Estimated by a model fitted to DFT

| formula | method | work of separation [J/m²] |
|---|---|---|
| cubic ScPd3 (100)/tetragonal Mo2N (101) interface | ML-r2SCAN+rVV10 | 3.79 |